Surrogate-model predictions for materials that may not exist (not calculations).

Task: estimate the ML-r2SCAN meta-GGA result for lanthanum lutetium telluride (La2LuTe3) (#164).
Answer: crystal binding energy relative to isolated atoms 4.85 eV per atom

Q: What does ML-r2SCAN meta-GGA give for iridium gallium germanide (Ir4GaGe3) (#146)?
A: The crystal binding energy relative to isolated atoms is 5.61 eV per atom.

Q: What does ML-r2SCAN meta-GGA give for gallium molybdenum carbide (Ga2MoC3) (#62)?
A: The crystal binding energy relative to isolated atoms is 5.44 eV per atom.

Q: What does ML-r2SCAN meta-GGA give for Ca4In11AgSn2Ir8 (#166)?
A: The crystal binding energy relative to isolated atoms is 4.27 eV per atom.

Q: What does ML-r²SCAN+rVV10 give for strontium cerium bromide (SrCeBr6) (#9)?
A: The crystal binding energy relative to isolated atoms is 3.87 eV per atom.

Q: What does ML-r²SCAN+rVV10 give for HgInAsTe (#31)?
A: The crystal binding energy relative to isolated atoms is 2.48 eV per atom.

Q: What does ML-r2SCAN meta-GGA give for YFeZn4 (P-6m2)?
A: The crystal binding energy relative to isolated atoms is 2.65 eV per atom.

Task: estimate the ML-r²SCAN+rVV10 result for Mg25GeSe13S13 (#131).
Answer: crystal binding energy relative to isolated atoms 3.92 eV per atom

Q: What does ML-r2SCAN meta-GGA give for the Hf-Ti-Nb-Pd compound HfTiNbPd (#123)?
A: The crystal binding energy relative to isolated atoms is 5.67 eV per atom.

Task: estimate the ML-r2SCAN meta-GGA result for Ni5Sn3O (I4/mcm).
Answer: crystal binding energy relative to isolated atoms 4.28 eV per atom

Task: estimate the ML-r2SCAN meta-GGA result for yttrium ruthenium oxide (Y9Ru5O5) (#85).
Answer: crystal binding energy relative to isolated atoms 6.25 eV per atom

Task: estimate the ML-r2SCAN meta-GGA result for the Zn-In-Ag-Sn compound Zn2In6Ag3Sn4 (#36).
Answer: crystal binding energy relative to isolated atoms 2.53 eV per atom

Q: What does ML-r2SCAN meta-GGA give for the Pt-Mn-Ni compound PtMnNi6 (#123)?
A: The crystal binding energy relative to isolated atoms is 4.73 eV per atom.

Q: What does ML-r²SCAN+rVV10 give for barium vanadium copper selenide (Ba4V3Cu3Se14) (#47)?
A: The crystal binding energy relative to isolated atoms is 4.24 eV per atom.

Q: What does ML-r2SCAN meta-GGA give for ordered CaCu2Sb0.5P1.5 (#115)?
A: The crystal binding energy relative to isolated atoms is 3.79 eV per atom.

Q: What does ML-r2SCAN meta-GGA give for MgTiMoO6 (P42nm)?
A: The crystal binding energy relative to isolated atoms is 5.94 eV per atom.

Q: What does ML-r2SCAN meta-GGA give for Hf6Ni17Ge4Si3 (P-4m2)?
A: The crystal binding energy relative to isolated atoms is 5.54 eV per atom.

Task: estimate the ML-r2SCAN meta-GGA result for ordered Ba1.75Sr0.25SiAu (#15).
Answer: crystal binding energy relative to isolated atoms 3.65 eV per atom

Task: estimate the ML-r²SCAN+rVV10 result for CaTe8Cl2 (#15).
Answer: crystal binding energy relative to isolated atoms 2.84 eV per atom

Q: What does ML-r2SCAN meta-GGA give for Li5NBr2 (#71)?
A: The crystal binding energy relative to isolated atoms is 2.95 eV per atom.

Q: What does ML-r²SCAN+rVV10 give for orthorhombic PrScO3?
A: The crystal binding energy relative to isolated atoms is 7.26 eV per atom.

Q: What does ML-r²SCAN+rVV10 give for CaTi4S2Cl2O18 (#13)?
A: The crystal binding energy relative to isolated atoms is 5.38 eV per atom.

Task: estimate the ML-r²SCAN+rVV10 result for BaScAu2Sb2 (P-3m1).
Answer: crystal binding energy relative to isolated atoms 4.15 eV per atom

Q: What does ML-r²SCAN+rVV10 give for Y3NiBi2PPdRh (#123)?
A: The crystal binding energy relative to isolated atoms is 5.03 eV per atom.